Crystal  Method  Remark  Conduction band step from the first layer to the second layer [eV]
junction between InP and In<sub>0.375</sub>Al<sub>0.625</sub>As<sub>0.4375</sub>Sb<sub>0.5625</sub>, pseudomorphic on InP(001)  ML-HSE06 + spin-orbit coupling  this method failed a lab check  0.66
junction between In<sub>0.25</sub>Ga<sub>0.75</sub>As<sub>0.625</sub>P<sub>0.375</sub> and AlGaAs (75% Al), pseudomorphic on GaAs(110)  ML-HSE06 + spin-orbit coupling  this method failed a lab check  0.24
junction between InAs and InAsP (62.5% P), pseudomorphic on GaP<sub>0.75</sub>Sb<sub>0.25</sub>(001)  ML-HSE06 + spin-orbit coupling  this method failed a lab check  0.30
junction between GaAs and InGaSb (25% In), pseudomorphic on GaAs(110)  ML-HSE06 + spin-orbit coupling  this method failed a lab check  -0.13
junction between InGaAs (18.75% In) and AlGaAs (6.25% Al), pseudomorphic on Zn<sub>0.375</sub>Cd<sub>0.625</sub>S(001)  ML-HSE06 + spin-orbit coupling  this method failed a lab check  0.22
junction between InGaAs (93.75% In) and GaPSb (68.75% Sb), pseudomorphic on InP(001)  ML-HSE06 + spin-orbit coupling  this method failed a lab check  0.88
junction between GaAs and In<sub>0.3125</sub>Al<sub>0.3125</sub>Ga<sub>0.375</sub>P, pseudomorphic on GaAs(110)  ML-HSE06 + spin-orbit coupling  this method failed a lab check  0.23
junction between InAlAs (93.75% In) and AlSb, pseudomorphic on ZnTe(001)  ML-HSE06 + spin-orbit coupling  this method failed a lab check  1.29
In0.375Al0.625As0.9375Sb0.0625/InP on InP(001)  ML-HSE06 + spin-orbit coupling  this method failed a lab check  -0.35
ZnS0.5625Te0.4375/In0.5Al0.5P on MgS0.3125Se0.6875(001)  ML-HSE06 + spin-orbit coupling  this method failed a lab check  -0.17
junction between SiGe (78.125% Ge) and SiGe (87.5% Ge), pseudomorphic on Si<sub>0.25</sub>Ge<sub>0.75</sub>(001)  ML-HSE06 + spin-orbit coupling  this method failed a lab check  0.03
junction between AlGaAs (31.25% Al) and InAsP (12.5% P), pseudomorphic on GaAs(110)  ML-HSE06 + spin-orbit coupling  this method failed a lab check  -0.74